Estimates, from a fitted model

The ML-estimated static dielectric constant ε(0) of Sr3Ta2ZnO9 (room temperature) is 37.

The ML-estimated static dielectric constant ε(0) of K2CdMo2H8O12 (room temperature) is 6.6.

The ML-estimated static dielectric constant ε(0) of Na0.97Ag0.03YSiO4 (room temperature) is 10.

The ML-estimated static dielectric constant ε(0) of As2Cd0.96Zn0.04 (room temperature) is 17.

The ML-estimated static dielectric constant ε(0) of DyCu4S3Cl5 (room temperature) is 7.4.